A fitted model's guesses for possibly hypothetical materials (not first-principles results):

Crystal; Space group; System; Method; Remark; (0/−1) charge transition level above the VBM [eV]
ZnInAlO4; Cmcm, orthorhombic; Ni_{Zn}; ML-r2SCAN with HSE06 band edges; further charges may be stable; 3.68
MgSeO4; Pnma, orthorhombic; H_{i}; ML-r2SCAN with HSE06 band edges; further charges may be stable; 3.46
Ca4AgAuO6; Cmcm, orthorhombic; Au_{Ca}; ML-r2SCAN with HSE06 band edges; further charges may be stable; 0.87
Cs2SrO2; Ibam, orthorhombic; C_{O}; ML-r2SCAN with HSE06 band edges; further charges may be stable; 2.79
NaPrSe2; Fd-3m; V on Pr's site; ML-r2SCAN+rVV10 with HSE06 band edges; "further charges may be stable; 4f levels left out"; 1.41
BaO; P63/mmc, hexagonal; Au_{O}; ML-r2SCAN with HSE06 band edges; further charges may be stable; 2.37
CdSe; F-43m, cubic; Li_{Cd}; ML-r2SCAN+rVV10 with HSE06 band edges; further charges may be stable; 0.09
Ag2In2SeS3; C2; Zn on In's site; ML-HSE06; further charges may be stable; 0.03
MgPt3O6; Cmmm; N on O's site; ML-r2SCAN with HSE06 band edges; further charges may be stable; 0.34
CsSb(AsO4)2; P-3; C on Sb's site; ML-HSE06; further charges may be stable; 1.64
CoIn2O4; Fd-3m, cubic; N_{O}; ML-r2SCAN with HSE06 band edges; further charges may be stable; 1.61
Ba2MgBi2; Cmc21; Fe on Mg's site; ML-r2SCAN+rVV10 with HSE06 band edges; further charges may be stable; 0.83